interface between Mg (0001) and Hf-terminated orthorhombic perovskite-type SrHfO3 (101); ML-r²SCAN+rVV10 (remark: this method failed a lab check); W_sep: 0.94 J m⁻²
FeCo4Cu4 in P-3m1, (01-13) surface; ML-DFT-r2SCAN; surface energy σ: 2.00 J m⁻²
Mg3Ni16PdSe4 in No. 123; ML-DFT-r2SCAN; modulus of rigidity: 54 GPa
HfPd5 in F-43m, (110) surface; ML-DFT-r2SCAN; surface energy σ: 1.76 J m⁻²